Estimates, from a fitted model

# ML-estimated thermal conductivity [W/(m K)]; ML-estimated volume per atom [Å^3]; ML-estimated polycrystalline bulk modulus [GPa]; ML-estimated highest phonon frequency [cm⁻¹]; ML-estimated Debye temperature θ_D [kelvin]
AgZn2AsO4: 1.20 13.82 72 800 277
SnZnSbAs: 2.63 27.8 59 240 252
Tl1.5Li0.5ZrTeO6: 1.21 14.64 80 830 324
Ca0.97Cd0.03Te (Fm-3m): 3.88 31.9 41 180 240
Cd0.12Zn0.88Te: 4.11 28.7 49 190 214
CsLiCo2As2: 4.55 21.0 39 380 239
Ca1.5Ba0.5CdAs2: 1.26 26.7 47 230 265
LaLiSi3O8: 1.95 12.63 90 1100 507